Surrogate-model predictions for materials that may not exist.

LaSi on an α-Ga2O3 (0001) substrate was studied in ML-r2SCAN with HSE06 band edges (remark: this method failed a lab check), where its electron barrier height equals -0.01 eV.
amorphous Zr5Hf3Al2 alloy was studied in ML-r2SCAN (remark: a learned potential made the glass), where its gravimetric density equals 8.19 g cm⁻³.
The (100) surface of Ba6In2N in Fm-3m was studied in ML-r2SCAN, where its E_surf equals 0.38 J m-2.
RbLiIn2Te4 in R-3m was studied in ML-r2SCAN+rVV10, where its shear modulus μ equals 16.9 GPa.
Within ML-r2SCAN, an InVO3(110) slab in P4mm is found to have an IP of 4.54 eV.
Within ML-RPBE, the (201) surface of Mg2Pd5Ni in Pbam is found to have an adsorption energy of atomic hydrogen at the GGA-RPBE level of -0.47 eV.
Within ML-r2SCAN, PbMgO3 in R3c is found to have an effective hole mass of 3.4 m₀.
Within ML-r2SCAN, the neutral V_{Th} defect in Na2ThP2 in P-3m1 (thorium-rich environment) is found to have an E_form of 7.16 eV.